Estimates, from a fitted model

# ML-estimated formation enthalpy [eV/at.]
H4O10SiTe2 is -1.45
La5Tl3 (P63/mcm) is -0.49
RbNa9Te5 is -1.09
As6DyPS19 is -0.32
AlIn is 0.02
HoCd is -0.40
RbTe2Tl3 (P21/c) is -0.52
Hf0.0896Zr1.0304Ir0.98Sb0.9 is -1.03
Li3AlSb2 is -0.56
Tb5N3 is -1.46
Rh2Sc is -0.66
AuEu is -0.84
CaFFeS4Si is -1.62
Li16.42Si3.97Ge0.03 is -0.24
O6SeY2 is -2.70
GeO2Sr (Pnma) is -2.32
AlH is -0.03
Br6CdTl4 is -0.93
K9Cd3As2P3 is -0.47
V1.92Ru0.08O3.057 is -2.52
DyNb2 is 0.00
Cl7MnNb is -1.48
Fe2Mo3O12 is -1.86
Gd3Re5O22 is -2.26